NbN(100)/monolayer PtS2 junction
functional: ML-r2SCAN+rVV10 with HSE06 band edges
remark: this method failed a lab check
φ_Bn: 0.89 eV

monolayer arsenene on Ru(11-20)
functional: ML-r2SCAN+rVV10 with HSE06 band edges
remark: this method failed a lab check
φ_Bn: 1.05 eV

monolayer α-In2Se3 (octahedral In down) on Bi(01-12)
functional: ML-r2SCAN+rVV10 with HSE06 band edges
remark: this method failed a lab check
φ_Bn: -0.43 eV

TiS2/monolayer SnSe junction
functional: ML-r2SCAN+rVV10 with HSE06 band edges
remark: this method failed a lab check
φ_Bn: 1.56 eV